A fitted model's guesses for possibly hypothetical materials (not calculations)

When a-AlYTiSiOx (Al:Y:Ti:Si = 68:19:8:5) is calculated with ML-r²SCAN with HSE06's shift (remark: a learned potential made the glass; this method failed a lab check), the predicted optical band gap (Tauc) is 4.50 eV.
We ran ML-r²SCAN with HSE06's shift on a-Ti-B-O-N (cation ratio Ti:B = 61:39, N/(N+O) = 0.39) (remark: a learned potential made the glass; this method failed a lab check) and found that its predicted optical band gap (Tauc) is 3.19 eV.
We ran ML-r²SCAN with HSE06's shift on a-TaPbSrOx (Ta:Pb:Sr = 34:34:32) (remark: a learned potential made the glass; this method failed a lab check) and found that its predicted optical band gap (Tauc) is 3.65 eV.
We ran ML-r²SCAN with HSE06's shift on amorphous silicon barium sodium oxide (Ba/(Si+Ba+Na) = 0.1, Na/(Si+Ba+Na) = 0.09) (remark: a learned potential made the glass; this method failed a lab check) and found that its predicted optical band gap (Tauc) is 6.53 eV.
When a-Sb–P–Te (70 at.% Sb, 23 at.% P and 7 at.% Te) is calculated with ML-r²SCAN with HSE06's shift (remark: a learned potential made the glass; this method failed a lab check), the predicted optical band gap (Tauc) is 0.27 eV.
We ran ML-r²SCAN with HSE06's shift on a-Na–Al–Se (36 at.% Na, 35 at.% Al and 29 at.% Se) (remark: a learned potential made the glass; this method failed a lab check) and found that its predicted optical band gap (Tauc) is 2.21 eV.
When amorphous Ge30Se31S28Te11 is calculated with ML-r²SCAN with HSE06's shift (remark: a learned potential made the glass; this method failed a lab check), the predicted optical band gap (Tauc) is 1.51 eV.
When a-ZrBaMgOx (Zr:Ba:Mg = 65:25:10) is calculated with ML-r²SCAN with HSE06's shift (remark: a learned potential made the glass; this method failed a lab check), the predicted optical band gap (Tauc) is 5.26 eV.
We ran ML-r²SCAN with HSE06's shift on a-Ca-Lu-O-N (cation ratio Ca:Lu = 52:48, N/(N+O) = 0.62) (remark: a learned potential made the glass; this method failed a lab check) and found that its predicted optical band gap (Tauc) is 2.65 eV.
We ran ML-r²SCAN with HSE06's shift on a-Ge–Sb–Te–Se (19 at.% Ge, 29 at.% Sb, 18 at.% Te and 34 at.% Se) (remark: a learned potential made the glass; this method failed a lab check) and found that its predicted optical band gap (Tauc) is 0.76 eV.
When amorphous hafnium lanthanum oxide (La/(Hf+La) = 0.04) is calculated with ML-r²SCAN with HSE06's shift (remark: a learned potential made the glass; this method failed a lab check), the predicted optical band gap (Tauc) is 5.48 eV.
When amorphous Ge15S37Nb48 is calculated with ML-r²SCAN with HSE06's shift (remark: a learned potential made the glass; this method failed a lab check), the predicted optical band gap (Tauc) is 2.44 eV.
We ran ML-r²SCAN with HSE06's shift on a-In–Sb–S (15 at.% In, 48 at.% Sb and 37 at.% S) (remark: a learned potential made the glass; this method failed a lab check) and found that its predicted optical band gap (Tauc) is 0.38 eV.
When amorphous As81Y19 oxide is calculated with ML-r²SCAN with HSE06's shift (remark: a learned potential made the glass; this method failed a lab check), the predicted optical band gap (Tauc) is 4.62 eV.
We ran ML-r²SCAN with HSE06's shift on a-Ge–Sb–Te (47 at.% Ge, 22 at.% Sb and 31 at.% Te) (remark: a learned potential made the glass; this method failed a lab check) and found that its predicted optical band gap (Tauc) is 0.29 eV.
When a-ScHfOx (Sc:Hf = 59:41) is calculated with ML-r²SCAN with HSE06's shift (remark: a learned potential made the glass; this method failed a lab check), the predicted optical band gap (Tauc) is 5.42 eV.